Estimates, from a fitted model

For each compound: ML-estimated longitudinal acoustic velocity [km/s]; ML-estimated melting point [K]; ML-estimated shear modulus [GPa]
Mn3Fe 5.3 1432 73
LuNi0.97Co0.03Sb 4.47 1756 62
BeGeSb2 4.55 999 37.4
BaSrAl4O8 6.3 2088 49.6
AsO 3.01 645 11.2
Al2Zn3Si3O12 8.1 1778 88
Lu3Ge2 4.08 2223 57
Rb4CaW3O12 3.53 1277 20.0